Output of a DFT surrogate (not first-principles results)

Q: What does ML-DFT-r2SCAN give for MgGa3Sn (Pmmn)?
A: The formation energy from the elements is 0.03 eV/atom.

Task: estimate the ML-r²SCAN+rVV10 result for Sr$_4$Co$_3$Sn$_{12}$Bi$_{12}$Ir$_4$ (R3m).
Answer: formation energy from the elements -0.24 eV/atom

Q: What does ML-r²SCAN+rVV10 give for AgAs2CuRb4 (No. 12)?
A: The formation energy from the elements is -0.45 eV/atom.

Task: estimate the ML-DFT-r2SCAN result for Zr$_6$Sn$_9$Pb$_{14}$O$_{43}$ (R3m).
Answer: formation energy from the elements -2.06 eV/atom